Estimates from a network trained on simulations for real and hypothetical materials.

- TaCo2Pd [P4/mmm]: ML-r2SCAN bulk modulus K 232 GPa
- La2NiPtGa2 [I-42m]: ML-r2SCAN bulk modulus K 77 GPa